Estimated by a model fitted to DFT

When tetragonal ZrAl<sub>3</sub>(101) with a tetragonal Y<sub>2</sub>BiO<sub>2</sub>(103) overlayer is calculated with ML-r2SCAN+rVV10, the work of separation is 1.97 J/m².

We ran ML-r2SCAN+rVV10 on Fddd TiSi2(111) on Pm-3m Ca3PN(100) (remark: this method failed a lab check: work of separation) and found that its work of separation is 1.87 J/m².

We ran ML-r2SCAN+rVV10 on cubic RuGe(110) with a tetragonal Ca<sub>4</sub>Sb<sub>2</sub>O(001) overlayer and found that its work of separation is 1.23 J/m².

We ran ML-r2SCAN+rVV10 on Pm-3m VTc(110) on Pbcn W2C(010) and found that its work of separation is 5.36 J/m².

When cubic V<sub>3</sub>Sb(110) with a cubic HoRh(110) overlayer is calculated with ML-r2SCAN+rVV10, the work of separation is 3.99 J/m².

When rhombohedral Bi<sub>2</sub>GeTe<sub>4</sub>(0001) with a cubic Al(100) overlayer is calculated with ML-r2SCAN+rVV10 (remark: this method failed a lab check: work of separation), the work of separation is 0.47 J/m².

We ran ML-r2SCAN+rVV10 on rhombohedral Ca<sub>2</sub>AsI(10-14) with a cubic PbTe(100) overlayer and found that its work of separation is 0.87 J/m².

When tetragonal ZnSb<sub>2</sub>O<sub>6</sub>(100) with a cubic NbC(100) overlayer is calculated with ML-r2SCAN+rVV10 (remark: this method failed a lab check: work of separation), the work of separation is 1.96 J/m².